Wherever a method is named below, the value is a machine-learned estimate of what it would give, not a calculation or measurement. Some random noise has been added.

Based on ML-estimated HSE06, the pair binding strength (energy by which the neutral pair lies below its separate neutral constituents) for the nearest-neighbour pair of the As_S substitutional defect and a single Al interstitial in MoS2 (P63/mmc) is estimated at 1.36 eV.
For an interface holding 13.6 F atoms per square nanometre between In(101) and ZrC(001) (rock salt structure) (remark: not checked against measurements), ML-estimated r2SCAN gives the relaxed adhesion energy (work per area to split the interface, minimized over which surface keeps the impurity) as 1.02 J/m².
Evaluating the segregation energy (energy change on moving the dopant from inside the semiconductor to its most stable interface site) for Pt at an interstitial site at the buried interface of LaGe-covered Si(110) (remark: an idealized interface) with ML-estimated r2SCAN gives -2.35 eV.
When a film of Ti(0001) on Al-ended 211 MAX-type Ti2AlC(0001) with 0.86 ML of F at the interface (remark: this method has passed no lab check, and failed one on pairs that react) is treated with ML-estimated r2SCAN+rVV10, the relaxed separation work (lower of the values for leaving the impurity on the film or on the substrate) is about 0.6 J/m².
For one Li atom in place of a host Al atom and a single Cl atom replacing O on neighbouring sites in rhombohedral LaAlO3 (remark: all defects neutral), ML-estimated HSE06 gives the pairwise binding energy as 4.88 eV.
In the ML-estimated HSE06 description of the first-neighbour pair formed by an interstitial Pd atom and the Nb_Ge substitutional defect in germanium, the pair stabilization energy (energy saved by combining two neutral defects into a neutral complex) is about 0.7 eV.
Modelling GaP containing N occupying one P site and a single Nb interstitial as nearest neighbours with ML-estimated HSE06, one finds that the binding energy (cost of moving the two defects far apart, all species neutral) is 1.1 eV.
With ML-estimated r2SCAN, the interfacial segregation energy for a single Zn atom replacing Ge at the NiGe/Ge(111) interface (remark: an idealized interface) is -1.06 eV.
In ML-estimated r2SCAN, the relaxed separation work associated with W(110) bonded to ScB2(10-11) (aluminium diboride structure) with O at a dose of 1.2e15 cm^-2 in between (remark: not checked against measurements) is 0.86 J/m².
When a single Hf interstitial held at a vacant site bordered by three Bi in substitutional positions in germanium (remark: all defects neutral) is treated with ML-estimated HSE06, the incremental interstitial binding energy is 1.58 eV.
In ML-estimated r2SCAN, the interface segregation energy (referenced to the dopant inside the semiconductor, negative if the best interface site attracts it) associated with Mo at an interstitial site at the Ge(110) face beneath a layer of LaSi (remark: an idealized interface) is -3.5 eV.
